Compound; Space group; Case; Functional; Remark; Result
WNi4/3C-SiC(110) metal-semiconductor junction; -; -; ML-r²SCAN; -; energy per unit interface area 1.7 J m⁻²
monoclinic Y2Sc4Zr6O21; C2/m; -; ML-HSE06; -; estimated VBM–CBM gap 4.9 eV
amorphous SiO2/HfO2 gate stack with 50% Al–50% Yb oxide dipole layer; -; -; ML-r²SCAN; "a learned potential made the glass; this method failed a lab check; the HfO2 is largely crystalline"; threshold voltage shift -0.08 V
KNdS2(10-14) with a K2S(110) overlayer; -; -; ML-r²SCAN+rVV10; this method failed a lab check; W_sep 0.5 J m⁻²
orthorhombic Sc2Fe2Ga2O9; Pbam; -; ML-HSE06; -; estimated VBM–CBM gap 3.6 eV
monoclinic Zr2Ni7Pd15S; P21/m; -; ML-r²SCAN, quasi-harmonic to first order; -; r2SCAN-calculated average linear thermal expansivity at T = 300 K 12 ppm/°C
ScZrCo4In2; P-6m2; -; ML-r²SCAN; -; G 52 GPa
BaSiBi; P63/mmc; -; ML-PBEsol + spin-orbit coupling; -; bulk resistivity at room temperature 68 μΩ·cm
cubic Cu3TaTe4; P-43m; Li at an interstitial site; ML-r²SCAN+rVV10 with HSE06 band edges; further charges may be stable; (1+/0) thermodynamic transition level above the valence band edge 1.5 eV
melt-quenched amorphous (SiO2)0.51(MgO)0.49; -; -; an ML model of a learned potential; -; density (d) 2.6 g/cc
tetragonal FeCu4Rh3; I4/mmm; (210)-oriented surface; ML-r²SCAN; -; work function 4.7 eV
MnTiF6; Fm-3m; (111) surface; ML-r²SCAN; -; surface energy 0.4 J m⁻²
melt-quenched amorphous (Al2O3)0.408(SiO2)0.437(PbO)0.155; -; -; ML-r²SCAN+rVV10; a learned potential made the glass; formation energy -3.0 eV per atom
tetragonal Ra3Zr2S7; I4/mmm; -; ML-r²SCAN+rVV10; -; hole effective mass mp* 1.4 m_e
a-Ca62Cu24Al14 (at.%); -; -; ML-r²SCAN; a learned potential made the glass; mass per unit volume 2.4 g/cc
cubic MgSc2Se4; Fd-3m; Sc-on-Mg antisite; ML-r²SCAN with HSE06 band edges; further charges may be stable; (1+/0) thermodynamic transition level above the valence band edge 2.0 eV